Machine-learning estimates, not calculations

At the ML-predicted r²SCAN+rVV10 level, ZrMo<sub>2</sub> (111) [Fd-3m] deposited on Ti<sub>6</sub>Ge<sub>5</sub> (110) [Ibam] shows a work of separation W<sub>sep</sub> of 4.48 J m⁻².
At the ML-predicted r²SCAN+rVV10 level, W (111) [Im-3m] deposited on Gd<sub>2</sub>BiO<sub>2</sub> (103) [I4/mmm] shows a work of separation W<sub>sep</sub> of 2.62 J m⁻².
At the ML-predicted r²SCAN+rVV10 level, Ta<sub>3</sub>AlC<sub>2</sub> (0001) [P6<sub>3</sub>/mmc] deposited on MoB<sub>2</sub> (10-14) [R-3m] shows a work of separation W<sub>sep</sub> of 5.19 J m⁻².
According to ML-predicted r²SCAN+rVV10, Ho (10-10) [P6<sub>3</sub>/mmc] deposited on TaB (001) [Cmcm] has a work of separation W<sub>sep</sub> of 3.53 J m⁻².
According to ML-predicted r²SCAN+rVV10, P21/m TaSe3(10-1) on P4/mmm FeNi(001) has a work of separation W<sub>sep</sub> of 1.48 J m⁻².
According to ML-predicted r²SCAN+rVV10, Ir (111) [Fm-3m] deposited on V<sub>3</sub>Sb (111) [Pm-3n] has a work of separation W<sub>sep</sub> of 5.39 J m⁻².
According to ML-predicted r²SCAN+rVV10, Sr<sub>2</sub>Si (100) [Pnma] deposited on HfO<sub>2</sub> (100) [Pca2<sub>1</sub>] has a work of separation W<sub>sep</sub> of 0.99 J m⁻².
According to ML-predicted r²SCAN+rVV10, YB<sub>2</sub> (10-10) [P6/mmm] deposited on LiGa (111) [Fd-3m] has a work of separation W<sub>sep</sub> of 2.97 J m⁻².
According to ML-predicted r²SCAN+rVV10, PdHg (101) [P4/mmm] deposited on CdBr<sub>2</sub> (0001) [P6<sub>3</sub>mc] (remark: this method failed a lab check: work of separation) has a work of separation W<sub>sep</sub> of 0.35 J m⁻².
According to ML-predicted r²SCAN+rVV10, Pd (100) [Fm-3m] deposited on PtCoO<sub>2</sub> (0001) [R-3m] has a work of separation W<sub>sep</sub> of 4.8 J m⁻².
At the ML-predicted r²SCAN+rVV10 level, LuS (100) [Fm-3m] deposited on La<sub>2</sub>Sn<sub>2</sub>O<sub>7</sub> (100) [Fd-3m] (remark: this method failed a lab check: work of separation) shows a work of separation W<sub>sep</sub> of 3.64 J m⁻².
According to ML-predicted r²SCAN+rVV10, P6/mmm BaAg5(10-10) on P-6m2 WC(10-10) has a work of separation W<sub>sep</sub> of 2.25 J m⁻².
According to ML-predicted r²SCAN+rVV10, InTe (110) [Fm-3m] deposited on TiH<sub>2</sub> (101) [I4/mmm] has a work of separation W<sub>sep</sub> of 1 J m⁻².
At the ML-predicted r²SCAN+rVV10 level, CrO<sub>2</sub> (110) [P4<sub>2</sub>/mnm] deposited on PtO<sub>2</sub> (010) [Pnnm] (remark: this method failed a lab check: work of separation) shows a work of separation W<sub>sep</sub> of 0.93 J m⁻².
At the ML-predicted r²SCAN+rVV10 level, Zn (0001) [P6<sub>3</sub>/mmc] deposited on Ir<sub>2</sub>P (100) [Fm-3m] shows a work of separation W<sub>sep</sub> of 3.57 J m⁻².
According to ML-predicted r²SCAN+rVV10, rock salt-structured TiC (001) with an AgMg (110) overlayer (remark: this method has passed no lab check, and failed one on pairs that react) has a work of separation W<sub>sep</sub> of 1.73 J m⁻².
According to ML-predicted r²SCAN+rVV10, thortveitite-structured Y<sub>2</sub>Si<sub>2</sub>O<sub>7</sub> (110) with an Al (001) overlayer (remark: this method failed a lab check: a work of adhesion's change between two substrates) has a work of separation W<sub>sep</sub> of 0.92 J m⁻².
According to ML-predicted r²SCAN+rVV10, Ca<sub>4</sub>Bi<sub>2</sub>O (001) [I4/mmm] deposited on ZnSe (110) [F-43m] has a work of separation W<sub>sep</sub> of 0.41 J m⁻².
According to ML-predicted r²SCAN+rVV10, Bi<sub>2</sub>Te<sub>3</sub> (0001) [R-3m] deposited on SrO (100) [Fm-3m] has a work of separation W<sub>sep</sub> of 0.36 J m⁻².
According to ML-predicted r²SCAN+rVV10, Fm-3m HoS(100) on Immm CsO(011) (remark: this method failed a lab check: work of separation) has a work of separation W<sub>sep</sub> of 0.46 J m⁻².
At the ML-predicted r²SCAN+rVV10 level, Y<sub>2</sub>C (0001) [R-3m] deposited on VP (10-10) [P6<sub>3</sub>/mmc] shows a work of separation W<sub>sep</sub> of 2.73 J m⁻².
At the ML-predicted r²SCAN+rVV10 level, Pt<sub>3</sub>Ge (112) [I4/mcm] deposited on Sn<sub>2</sub>S<sub>3</sub> (101) [Pnma] (remark: this method failed a lab check: work of separation) shows a work of separation W<sub>sep</sub> of 1.21 J m⁻².
According to ML-predicted r²SCAN+rVV10, NbP (101) [I4<sub>1</sub>md] deposited on Ni<sub>3</sub>N (11-21) [P6<sub>3</sub>22] has a work of separation W<sub>sep</sub> of 3.73 J m⁻².
According to ML-predicted r²SCAN+rVV10, CuSe<sub>2</sub> (101) [Pnnm] deposited on NbC (100) [Fm-3m] has a work of separation W<sub>sep</sub> of 1.08 J m⁻².